Surrogate-model predictions

compound & theory & ideal work of separation (W$_{sep}$) [J/m²] \\
\hline
tetragonal Zr$_3$Te(100)/hexagonal SrAg$_5$(10-10) & ML-estimated r²SCAN+rVV10 & 2.02 \\
P4/mbm Nb3B2(111) on P63/mmc Re(0001) & ML-estimated r²SCAN+rVV10 & 5.26 \\
rhombohedral Bi(01-12)/hexagonal Hf(0001) & ML-estimated r²SCAN+rVV10 & 2.67 \\
Cmcm SrSn(010) on P21/m NbSe3(001) & ML-estimated r²SCAN+rVV10 & 1.13 \\